Surrogate-model predictions

| formula | theory | remark | work per unit area to separate the interface into two free surfaces [J m⁻²] |
|---|---|---|---|
| cubic PbS (100) on tetragonal MgGeAs₂ (110) | surrogate r²SCAN+rVV10 | - | 0.66 |
| F-43m BN(100) on Fm-3m SrCl2(111) | surrogate r²SCAN+rVV10 | - | 0.27 |
| tetragonal Hf₃Si₂ (100) on tetragonal CuInS₂ (101) | surrogate r²SCAN+rVV10 | this method failed a lab check: work of separation | 2.68 |
| cubic ZrRu (100) on orthorhombic BiVO₄ (010) | surrogate r²SCAN+rVV10 | this method failed a lab check: work of separation | 3.45 |
| cubic Co₂FeAl (111) on cubic TbMg (111) | surrogate r²SCAN+rVV10 | - | 3.27 |
| Cmcm VB(001) on P6/mmm YGa2(10-11) | surrogate r²SCAN+rVV10 | - | 3.52 |
| Fd-3m MgCu2(100) on Fm-3m Al(100) | surrogate r²SCAN+rVV10 | - | 2.53 |
| cubic Cu (110) on orthorhombic ScAlO₃ (001) | surrogate r²SCAN+rVV10 | this method failed a lab check: work of separation | 1.31 |
| hexagonal YGa₂ (10-11) on tetragonal AgGaSe₂ (110) | surrogate r²SCAN+rVV10 | this method failed a lab check: work of separation | 1.3 |
| cubic MgS (100) on hexagonal ZnO (10-10) | surrogate r²SCAN+rVV10 | - | 0.95 |
| cubic HfIr₃ (100) on rhombohedral La₄Ti₃O₁₂ (10-14) | surrogate r²SCAN+rVV10 | this method failed a lab check: work of separation | 1.8 |
| rhombohedral BaSnF₆ (11-20) on hexagonal MoTe₂ (0001) | surrogate r²SCAN+rVV10 | - | 0.28 |